Output of a DFT surrogate for real and hypothetical materials (not first-principles results).

Calculations on Sn and Mg on each other's sites in La3MgSn5 (space group P63/mcm) (charge: 0) with ML-r2SCAN+rVV10 yield a ΔE for site exchange of a nearby atom pair of 0.7 eV.
With ML-DFT (r2SCAN), we obtain for a (041)-oriented surface of orthorhombic Ca5Ga9 (space group Cmcm) a *CO adsorption energy ΔE from r2SCAN of -1.0 eV.
Calculations on the (10-11) surface of Bi5GaF6 (space group R32) with ML-DFT (r2SCAN) yield a VBM depth below vacuum of 5.1 eV.
Calculations on the Y2MoO6(010)/SnTe(110) interface with ML-r2SCAN+rVV10 with HSE06 band edges yield a VBM of Y2MoO6 relative to SnTe of -3.4 eV.
With ML-r2SCAN with HSE06 band edges, we obtain for a S vacancy in rhombohedral Na3TaSeS3 (space group R3m) (in the growth that favours it most) (remark: further charges may be stable) a formation energy for E_F in the middle of the band gap of 2.4 eV.
With ML-DFT (r2SCAN), we obtain for Li6InSiPd (space group R-3m) a shear modulus of 25 GPa.
With ML-DFT (r2SCAN), we obtain for orthorhombic TmAgS2 (space group Pnma) an ε(0) of 16.
Calculations on a neutral Ga vacancy in orthorhombic LaRuGa2 (space group Pnma) (Ga-rich) with ML-DFT (r2SCAN) yield a formation energy of 2.0 eV.
Calculations on a VTe2 contact to 1L SnSe with ML-r2SCAN+rVV10 with HSE06 band edges (remark: this method failed a lab check) yield a Schottky barrier to the conduction band of 1.3 eV.
With ML-r2SCAN+rVV10 with HSE06 band edges, we obtain for the PbCl2(001)/Y2MoO6(100) interface a VBM of PbCl2 relative to Y2MoO6 of -0.3 eV.
With ML-HSE06 + SOC, we obtain for Ge/Si0.46875Ge0.40625Sn0.125, (001) orientation, at the in-plane lattice constant of Si0.5Ge0.5 (remark: this method failed a lab check) a CBM of Si0.46875Ge0.40625Sn0.125 relative to Ge of -0.2 eV.
With ML-DFT (r2SCAN), we obtain for amorphous Se62La38 oxide (remark: a learned potential made the glass) a predicted E_gap (incl. tail states) of 3.4 eV.